Machine-learning estimates, not calculations

Pm-3m PdCu3(110) on Pm-3m HoTl(111) by ML-r2SCAN+rVV10 => W_sep 3.06 J m⁻²